Machine-learning estimates, not calculations

According to ML-estimated HSE06, a single Ba atom replacing Ga and In occupying one O site side by side in InGaZnO4 (P2/m) (an ordered alloy) has an association energy for Ba_Ga(0) + In_O(+5) → Ba_Ga–In_O(+5) of 2.84 eV.